Values estimated by a neural network for materials that may not exist (not calculations):

compound	space group	theory	plasma frequency [eV]
VNi14Al	P4/mmm	ML-r2SCAN	3.24